Estimated by a model fitted to DFT

Pm-3n V3Si(110) on Fm-3m LaMg3(111) by ML-predicted r2SCAN+rVV10 -> work of separation 2.79 J/m2
I4/mcm W2B(001) on Fm-3m PrN(100) by ML-predicted r2SCAN+rVV10 (remark: this method failed a lab check: work of separation) -> work of separation 3.06 J/m2
Ta₂GaC(0001) on a 6H SiC(0001)B substrate by ML-predicted r2SCAN+rVV10 (remark: this method failed a lab check: work of separation) -> work of separation 5.51 J/m2
P42/mnm RuO2(110) on Pm-3m TiRe(111) by ML-predicted r2SCAN+rVV10 -> work of separation 4.81 J/m2
V₂AlC(0001) on a Ba₅Ta₄O₁₅(0001) substrate by ML-predicted r2SCAN+rVV10 (remark: this method failed a lab check: work of separation) -> work of separation 1.64 J/m2
LaS(100) on a NaBr(100) substrate by ML-predicted r2SCAN+rVV10 (remark: this method failed a lab check: work of separation) -> work of separation 0.84 J/m2
NbAs₂(20-1) on a SrF₂(110) substrate by ML-predicted r2SCAN+rVV10 (remark: this method failed a lab check: work of separation) -> work of separation 0.33 J/m2
I-42d CuGaSe2(103) on R-3c InF3(01-12) by ML-predicted r2SCAN+rVV10 -> work of separation 0.81 J/m2